Estimates, from a fitted model

Table. ML-estimated band gap energy [electron-volts].
EuGe4Sb2Ir4 = 0.46
Cu2HgSiSe4 (space group I-42m, tetragonal) = 1.19
LiCdAs = 0.60
Zr0.7CdSn0.3O3 (space group Pnma, orthorhombic) = 3.80
Rb0.75SmCs0.25CdSe3 = 2.43
Li2Ta4O11 = 4.31
Sn0.35Te0.2Pb0.65Se0.8 = 0.12
Ti0.98P0.02O2 = 3.23
Na6InP3 = 1.35
Zn(Bi19S29)2 = 1.26
K(ClS2)2 = 2.44
Te3GeTl1.4Ag0.6 = 0.37
VS6IF6 = 1.82
Ti0.99Nd0.01O2 = 3.18
CsInMo2O8 = 4.06
Li7Ag36Te22 = 0.58